Compound  Symmetry  Case  Functional  Remark  Result
trigonal Fe₉MgCa₂  P3m1  -  ML-r2SCAN  -  intraband plasma frequency 3.11 eV
tetragonal WSi₂(110)/cubic CsPbF₃(100) Schottky contact  -  -  ML-r2SCAN+rVV10 with HSE06 band edges  this method failed a lab check  barrier height ΦBn 1.37 eV
a-Ca–B (70 at.% Ca and 30 at.% B)  -  -  ML-r2SCAN  a learned potential made the glass  gravimetric density 2.05 g cm⁻³
a-Fe₀.₈₃Ta₀.₀₉Al₀.₀₈  -  -  ML-r2SCAN  a learned potential made the glass  energy of formation from the elements 0.08 eV atom⁻¹
monoclinic Al₂Ba₃P₄  C2/c  -  ML-r2SCAN  -  electronic part of the relative permittivity at the r²SCAN level 7.63
Y15Sc9As25Pd3  Pmmm  -  ML-r2SCAN  -  intraband plasma frequency 1.98 eV
1L-GeS contacted by Y(0001)  -  -  ML-r2SCAN+rVV10 with HSE06 band edges  this method failed a lab check  barrier height ΦBn 1.15 eV
Cu2AlBS4  I-4  Cu vacancy  ML-r2SCAN with HSE06 band edges  further charges may be stable  transition level ε(0/−) measured from the VBM 0.22 eV
monoclinic YAgSrS₃  P2₁/m  -  ML-r2SCAN  -  mh* 0.98 m_0
β-Al₀.₇₅In₀.₅Ga₀.₇₅O₃/β-Ga₁.₇₅Al₀.₂₅O₃ heterojunction, coherently strained to (−201)-oriented β-Al₀.₇₅Ga₁.₂₅O₃  -  -  an ML model of a dielectric-dependent hybrid+SOC  this method failed a lab check  ΔEc (β-Al₀.₂₅Ga₁.₇₅O₃ relative to β-Al₀.₇₅In₀.₅Ga₀.₇₅O₃) 0.07 eV
non-crystalline silicon aluminum oxynitride (Al/(Si+Al) = 0.1, N/(N+O) = 0.39)  -  -  an ML model of a learned potential  -  specific mass 2.65 g cm⁻³
(101)-oriented tetragonal Ag₂Ti surface  P4/nmm  -  ML-r2SCAN  -  H adsorption energy (r2SCAN) -0.64 eV
amorphous Na67Ta15B15Mg3  -  -  ML-r2SCAN  a learned potential made the glass  gravimetric density 3.33 g cm⁻³
monoclinic Sc₅PTe₅  C2/m  -  ML-r2SCAN  -  rigidity modulus 39.8 GPa
monoclinic Zn₆Ba₃Si₄SO₂₀  C2/m  -  ML-r2SCAN  -  ΔEf -2.48 eV atom⁻¹
rhombohedral ZnKRb₂Cl₅  R-3c  -  ML-r2SCAN+rVV10  -  effective mass of electrons 0.50 m_0